These calculated values have been blurred a little, so none is exact

With approximate HSE06, we obtain for a nearest-neighbor pair of N at an O site and Mg on the Hf site in HfO2 (space group Pca21) (remark: the host may rearrange around Mg_Hf–N_O(0); the host may rearrange around Mg_Hf(0)) a binding energy (positive if they attract) (between neutral defects) of 2.37 eV. With approximate HSE06, we obtain for Al on Ga's site next to interstitial O in β-Ga2O3 a transition level for +1/0 relative to the VBM of 0.47 eV. With approximate HSE06, we obtain for the nearest-neighbour configuration of B at a site normally held by N and C occupying one N site in h-BN a thermodynamic +1/0 level above the valence band of 1.52 eV. With approximate HSE06, we obtain for F occupying one N site paired with one H atom in an interstitial position at nearest-neighbour distance in wurtzite GaN (space group P63mc) an association energy for F_N(+2) + H_i(+1) → F_N–H_i(+3) of -0.58 eV.